# Machine-learning estimates for real and hypothetical materials (not simulated directly)

compound & theory & remark & static dielectric constant \\
\hline
amorphous Sb59As16Se25 & ML-r²SCAN & a learned potential made the glass & 38.9 \\
amorphous (Ta$_{2}$O$_{5}$)$_{0.55}$(TiO$_{2}$)$_{0.372}$(CaO)$_{0.078}$ & ML-r²SCAN & a learned potential made the glass & 20.8 \\
amorphous Ge$_{18}$Se$_{54}$S$_{28}$ & ML-r²SCAN & a learned potential made the glass & 6.69 \\
amorphous La55Zr45 oxynitride with 20% N & ML-r²SCAN & a learned potential made the glass & 26.2 \\
amorphous B$_{0.59}$Al$_{0.41}$O$_{1.265}$N$_{0.156}$ & ML-r²SCAN & a learned potential made the glass & 5.68 \\
amorphous Zr49Sr31Cu20 oxide & ML-r²SCAN & a learned potential made the glass & 17.7 \\
amorphous Si$_{55}$N$_{35}$H$_{10}$ (at.%, density 2.869 g/cm³) & ML-r²SCAN & a learned potential made the glass & 12.7 \\
amorphous Zn56Ge27Si13Mo4 oxide & ML-r²SCAN & a learned potential made the glass & 10.1 \\
amorphous (GeO$_{2}$)$_{0.78}$(SiO$_{2}$)$_{0.15}$(ZnO)$_{0.07}$ & ML-r²SCAN & a learned potential made the glass & 5.76 \\
amorphous (HfO$_{2}$)$_{0.75}$(ZrO$_{2}$)$_{0.19}$(BaO)$_{0.06}$ & ML-r²SCAN & a learned potential made the glass & 19.3 \\
amorphous (B$_{2}$O$_{3}$)$_{0.524}$(Y$_{2}$O$_{3}$)$_{0.381}$(ZrO$_{2}$)$_{0.095}$ & ML-r²SCAN & a learned potential made the glass & 10.9 \\
amorphous (ZrO$_{2}$)$_{0.61}$(SrO)$_{0.22}$(HfO$_{2}$)$_{0.14}$(TiO$_{2}$)$_{0.03}$ & ML-r²SCAN & a learned potential made the glass & 19.9 \\
amorphous Zn39Ge32Sn19Ga10 oxide & ML-r²SCAN & a learned potential made the glass & 11.7 \\
amorphous (SnO$_{2}$)$_{0.69}$(TeO$_{2}$)$_{0.31}$ & ML-r²SCAN & a learned potential made the glass & 15.5 \\
amorphous Si$_{0.7}$P$_{0.25}$B$_{0.05}$O$_{1.858}$N$_{0.162}$ & ML-r²SCAN & a learned potential made the glass & 4.21 \\
amorphous B$_{51}$C$_{30}$N$_{19}$ (density 2.160 g/cm³) & ML-r²SCAN & a learned potential made the glass & 9.8 \\